{"compound": "WIn3O6(111) slab", "space_group": "P4mm", "method": "ML-r2SCAN", "work function φ [eV]": 4.2}
{"compound": "Au7ZnMn14Zr6S32", "space_group": "Fd-3m", "system": "Mn/Au site exchange, charge: 0", "method": "ML-r2SCAN", "energy cost of swapping two nearby atoms [eV]": 0.3}
{"compound": "amorphous Sb31Ge21Se48", "method": "ML-r2SCAN with HSE06's shift", "remark": "a learned potential made the glass; this method failed a lab check", "estimated optical gap E_opt from Tauc extrapolation [eV]": 0.8}
{"compound": "NaTa0.25Nb0.75O3/CaZrO3 on SrTiO3(001)", "method": "an ML model of a dielectric-dependent hybrid + SOC", "remark": "this method failed a lab check", "VBO (NaTa0.25Nb0.75O3 relative to CaZrO3) [eV]": 0.3}
{"compound": "YS contact on ZnO(0001)", "method": "ML-r2SCAN", "interfacial energy γ [J/m^2]": -3.0}
{"compound": "β-Mo2N(001)/SrSnS3(001) (Pnma) Schottky contact", "method": "ML-r2SCAN+rVV10 with HSE06 band edges", "remark": "this method failed a lab check", "Φ_Bn [eV]": 0.1}
{"compound": "trirutile MgSb2O6(100)/cubic SiC2N4(110) interface, fit 4", "method": "ML-r2SCAN+rVV10 with HSE06 band edges", "VBO (MgSb2O6 relative to SiC2N4) [eV]": -1.5}
{"compound": "LaCl3", "space_group": "P-3c1", "system": "Mg on the La site", "method": "an ML model of the study of a defect (r2SCAN, against HSE06's band edges)", "remark": "further charges may be stable", "ΔE_f of the defect at midgap under optimal growth conditions for its formation [eV]": 0.8}